Properties predicted by machine learning for real and hypothetical materials:

ML-r2SCAN run on crystalline Zr3TiC4 on amorphous ZrO2 (remark: a learned potential made the glass; this method failed a lab check) finished: effective work function = 4.32 eV
ML-r2SCAN run on 3C-SiC(100)/AuIn2 interface finished: interface energy = 1.69 J/m²
ML-r2SCAN run on Ce [I-43m], Mg at infinite dilution finished: heat of solution from its element = 0.19 eV
ML-r2SCAN run on Cu3SnHgPtS6 [P312] finished: estimated band gap = 0.00 eV
ML-r²SCAN+rVV10 run on CdSbSe2Cl [Pnma] finished: mean electron effective mass = 0.37 electron masses
ML-r²SCAN+rVV10 with HSE06 band edges run on cubic AlP(110)/cubic BaF2(110) heterointerface finished: valence offset (film less substrate) = 5.32 eV
ML-r2SCAN run on amorphous Se55Sn45 oxide (remark: a learned potential made the glass) finished: static dielectric constant = 10.4
ML-r²SCAN+rVV10 run on amorphous Al2O3/P2O5-doped SiO2 (13.6 mol% Al2O3 and 4.7 mol% P2O5) (remark: a learned potential made the glass) finished: density = 2.31 g/cm³